Machine-learning estimates, not calculations

SrZnF$_{4}$ (112) [I4$_{1}$/a]/CaF$_{2}$ (111) [Fm$\bar{3}$m] | ML-predicted r²SCAN+rVV10 | work of separation per unit area: 1.09 J m⁻²
TaAs (101) [I4$_{1}$md]/Pd$_{7}$Se$_{4}$ (110) [P2$_{1}$2$_{1}$2] | ML-predicted r²SCAN+rVV10 | work of separation per unit area: 2.64 J m⁻²
FeNi (101) [P4/mmm]/NbO (100) [Pm$\bar{3}$m] | ML-predicted r²SCAN+rVV10 | work of separation per unit area: 3.87 J m⁻²
ZrW$_{2}$ (110) [Fd$\bar{3}$m]/Na$_{2}$PtO$_{2}$ (011) [Immm] | ML-predicted r²SCAN+rVV10 (remark: this method failed a lab check: work of separation) | work of separation per unit area: 1.45 J m⁻²
BaS$_{3}$ (100) [P$\bar{4}$2$_{1}$m]/Y$_{2}$GeO$_{5}$ (10$\bar{1}$) [C2/c] | ML-predicted r²SCAN+rVV10 | work of separation per unit area: 0.64 J m⁻²
VB (010) [Cmcm]/Nb$_{6}$C$_{5}$ (11$\bar{1}$) [C2/m] | ML-predicted r²SCAN+rVV10 | work of separation per unit area: 4.62 J m⁻²
NbGa$_{3}$ (001) [I4/mmm]/Na (100) [Im$\bar{3}$m] | ML-predicted r²SCAN+rVV10 | work of separation per unit area: 1.07 J m⁻²
PbBrF (001) [P4/nmm]/SrTe (100) [Fm$\bar{3}$m] | ML-predicted r²SCAN+rVV10 | work of separation per unit area: 0.26 J m⁻²
CoPt (001) [P4/mmm]/YZn (111) [Pm$\bar{3}$m] | ML-predicted r²SCAN+rVV10 | work of separation per unit area: 3.91 J m⁻²
YZn (111) [Pm$\bar{3}$m]/BeS (110) [F$\bar{4}$3m] | ML-predicted r²SCAN+rVV10 (remark: this method failed a lab check: work of separation) | work of separation per unit area: 0.94 J m⁻²
Nb$_{4}$N$_{5}$ (100) [I4/m]/CdSe (10$\bar{1}$0) [P6$_{3}$mc] | ML-predicted r²SCAN+rVV10 (remark: this method failed a lab check: work of separation) | work of separation per unit area: 1.24 J m⁻²
V$_{2}$C (110) [Pbcn]/FeNi (101) [P4/mmm] | ML-predicted r²SCAN+rVV10 | work of separation per unit area: 4.16 J m⁻²
SrHg (111) [Pm$\bar{3}$m]/TaMoN (001) [P4/nmm] | ML-predicted r²SCAN+rVV10 | work of separation per unit area: 1.13 J m⁻²
Pm-3m Ni3Si(100) on Pnma Sr3SiO(100) | ML-predicted r²SCAN+rVV10 (remark: this method failed a lab check: work of separation) | work of separation per unit area: 2.14 J m⁻²
Gd$_{2}$BiO$_{2}$ (101) [I4/mmm]/PbTiO$_{3}$ (100) [P4mm] | ML-predicted r²SCAN+rVV10 (remark: this method failed a lab check: work of separation) | work of separation per unit area: 2.07 J m⁻²
HfIr$_{3}$ (110) [Pm$\bar{3}$m]/CuS$_{2}$ (100) [Pa$\bar{3}$] | ML-predicted r²SCAN+rVV10 | work of separation per unit area: 3.2 J m⁻²
Y-terminated YB$_{2}$ (0001) (aluminium diboride type)–TiN (001) interface | ML-predicted r²SCAN+rVV10 (remark: this method has passed no lab check, and failed one on pairs that react) | interface separation energy: 1.74 J m⁻²
MoSi$_{2}$ (101) [I4/mmm]/V (110) [Im$\bar{3}$m] | ML-predicted r²SCAN+rVV10 | work of separation per unit area: 4.68 J m⁻²
YPd$_{3}$ (110) [Pm$\bar{3}$m]/ScAlN$_{2}$ (110) [Pmc2$_{1}$] [wurtzite (10-10)] | ML-predicted r²SCAN+rVV10 (remark: this method failed a lab check: work of separation) | work of separation per unit area: 2.3 J m⁻²
Ta$_{2}$Te$_{3}$ (20$\bar{1}$) [C2/m]/ThNi$_{2}$ (0001) [P6/mmm] | ML-predicted r²SCAN+rVV10 | work of separation per unit area: 1.46 J m⁻²
Ni$_{3}$Se$_{2}$ (11$\bar{2}$0) [R32]/SrHg (100) [Pm$\bar{3}$m] | ML-predicted r²SCAN+rVV10 | work of separation per unit area: 2.27 J m⁻²
Ir$_{3}$Si$_{4}$ (100) [Pnma]/CuBr (100) [F$\bar{4}$3m] | ML-predicted r²SCAN+rVV10 (remark: this method failed a lab check: work of separation) | work of separation per unit area: 1.36 J m⁻²
Th$_{3}$P$_{4}$ (110) [I$\bar{4}$3d]/ThSe$_{2}$ (101) [Pnma] | ML-predicted r²SCAN+rVV10 | work of separation per unit area: 1.27 J m⁻²
Im-3m Cs(100) on P21/c NdSe2(100) | ML-predicted r²SCAN+rVV10 (remark: this method failed a lab check: work of separation) | work of separation per unit area: 0.86 J m⁻²